| Crystal | Space group | Case | Functional | Remark | Result |
|---|---|---|---|---|---|
| BaMg2F6 | P-31m | - | ML-r²SCAN | - | high-frequency relative permittivity 2.0 |
| Al5Ga4Ge3Hf4 | I4/mmm | - | ML-vdW-DF-cx | - | formation energy per atom -0.4 eV per atom |
| AlCu12 | I4/mmm | neutral V_Al, under aluminum-rich conditions | ML-r²SCAN | - | E_form 2.0 eV |
| CaF7Si2V | C2 | - | ML-r2SCAN+U and HSE06 | - | static relative permittivity 5.3 |
| 6H-SiC(000-1) contacted by Li | - | - | ML-r²SCAN | - | energy per unit interface area 1.2 J m⁻² |
| TiN(001) on TaB(101) (CrB structure) | - | - | ML-r2SCAN+rVV10 | this method failed a lab check | interfacial work of separation 2.5 J m⁻² |
| CGe3Ni3PdTh4 | R3m | neutral V_Ni, under nickel-rich conditions | ML-r²SCAN | - | E_form 1.0 eV |
| amorphous Mo55Sn33Hf12 oxide | - | - | ML-r²SCAN | a learned potential made the glass | static relative permittivity 13 |
| HfTi3Ga4 | P4/mmm | (112) surface | ML-r²SCAN | - | electron work function 4.3 eV |
| (116) As3Bi5Fe4O21 surface | I-4m2 | from the bulk band edges | ML-r2SCAN+U | - | ionization potential 6.6 eV |
| Pnma LaAsTe(001) on Pmc21 ScAlN2(100) [wurtzite (11-20)] | - | - | ML-r2SCAN+rVV10 with HSE06 band edges | - | valence band discontinuity ΔE_v (positive if higher in the film) 1.7 eV |
| (11-21) As3H3O9Sc2 surface | P6_3/m | from the bulk band edges | ML-HSE06 | - | ionization potential 7.7 eV |
| amorphous Te34Si4Se62 | - | - | ML-r2SCAN+D3 | a learned potential made the glass | formation energy E_f 0.0 eV per atom |
| AlAsP (6.25% P)/InGaP (50% In) heterojunction on Al0.5Ga0.5As(001) | - | - | ML-HSE06 + SOC | this method failed a lab check | conduction band discontinuity ΔE_c (positive if higher in the second layer) 0.1 eV |
| solid solution of oxygen in ruthenium at a temperature of 600 K | - | - | ML-r²SCAN | - | grain-boundary segregation free energy ΔG_seg -1.5 eV |
| CdS(0001) contacted by MoN | - | - | ML-r²SCAN | - | energy per unit interface area -2.2 J m⁻² |